Machine-learning estimates, not calculations

formula & space group & system & theory & remark & result \\
\hline
alpha-Al2O3 & - & Sr on Al's site next to W on Al's site & ML-predicted HSE06 & shallow levels aren't counted & transition level above valence band (+1/0) 3.9 eV \\
β-Si3N4 & P63/m & complex of a magnesium atom occupying a silicon site and an extra, interstitial potassium atom & ML-predicted HSE06 & shallow levels aren't counted & energy of the +1/0 transition above the valence band top 0.29 eV \\
monoclinic HfO2 & - & nearest-neighbor pair of a missing O atom and N at an O site & surrogate HSE06 & shallow levels aren't counted & thermodynamic +7/+6 level above the valence band 0.21 eV \\
4H-SiC & - & Cl_Si-P_C pair & ML-predicted HSE06 & shallow levels aren't counted & ε(+1/0) − E_V 1.95 eV \\
bixbyite Sc2O3 & - & nearest-neighbor pair of a C atom at an interstitial site and Al in place of one Sc atom & ML-HSE06 & shallow levels aren't counted & thermodynamic +1/0 level above the valence band 3.29 eV \\
bixbyite In2O3 & - & single Zn atom replacing In next to one Lu atom in place of a host In atom & ML-predicted HSE06 & shallow levels aren't counted & position of the +1/0 level above the VBM 0.58 eV \\
β-Ga2O3 & - & Mo on Ga's site next to Si on Ga's site & ML-HSE06 & shallow levels aren't counted & transition level above valence band (+2/+1) 2.81 eV \\
baddeleyite (ZrO2) & - & interstitial oxygen beside lanthanum in place of one zirconium atom & surrogate HSE06 & shallow levels aren't counted & location of ε(+1/-1) above the valence band edge 1.29 eV \\
hafnon (HfSiO4) & - & complex of a single Ni interstitial and P occupying one O site at nearest-neighbour separation & ML-HSE06 & shallow levels aren't counted & E(+5/+3) − E_VBM 1.37 eV \\
HfZrO4 & Pc & Ga on Zr's site next to Ti on Hf's site, an ordered alloy & ML-predicted HSE06 & shallow levels aren't counted & transition level above valence band (+2/+1) 0.4 eV \\
tetragonal rutile SnO2 & - & carbon substituting for oxygen paired with substitutional copper on the tin sublattice & surrogate HSE06 & shallow levels aren't counted & transition level above valence band (+1/-1) 2.39 eV \\
wurtzite GaN & - & extra, interstitial Ga atom beside substitutional Ag on the Ga sublattice & ML-HSE06 & shallow levels aren't counted & transition level above valence band (+2/+1) 0.13 eV \\
diamond cubic Si & Fd-3m & Te on Si's site next to interstitial vanadium (V, which isn't a vacancy) & ML-predicted HSE06 & shallow levels aren't counted & transition level above valence band (+2/+1) 0.3 eV \\
CuAu-I ordered InGaAs2 & P-4m2 & nearest-neighbor pair of a nitrogen atom at an interstitial site and a P_As substitution, an ordered alloy & ML-HSE06 & shallow levels aren't counted & 0/-1 ionization level above the VBM 0.52 eV \\
cubic Y2O3 & Ia-3 & sulfur in place of one oxygen atom next to tellurium on the oxygen site & ML-HSE06 & shallow levels aren't counted & position of the 0/-1 level above the VBM 5.39 eV \\
2H-WS2 & P63/mmc & complex of As replacing a S atom and a C_i interstitial & ML-HSE06 & shallow levels aren't counted & transition level above valence band (0/-1) 1.27 eV \\